Machine-learning estimates:

With ML-r²SCAN+rVV10, we obtain for amorphous Nb0.54Ta0.46O2.5 (remark: a learned potential made the glass) a tensile modulus of 75 GPa.
Calculations on amorphous Ga47Zn21Sb20Hf12 oxide with ML-r²SCAN+rVV10 (remark: a learned potential made the glass) yield a tensile modulus of 114 GPa.
Calculations on amorphous Si0.6Sr0.35P0.05OxNy (N/(N+O) = 0.36) with ML-r²SCAN+rVV10 (remark: a learned potential made the glass) yield a tensile modulus of 87 GPa.
Calculations on amorphous HfO2-TiO2-La2O3 (33 mol% TiO2 and 3.1 mol% La2O3, balance HfO2) with ML-r²SCAN+rVV10 (remark: a learned potential made the glass) yield a tensile modulus of 136 GPa.